Estimated by a model fitted to DFT

[estimated HSE06] bixbyite indium(III) oxide, Hf_In-Ca_In complex: pair binding energy for Ca_In[1-] + Hf_In[1+] ⇌ (Ca_In-Hf_In)[0] (positive = bound) = 0.54 eV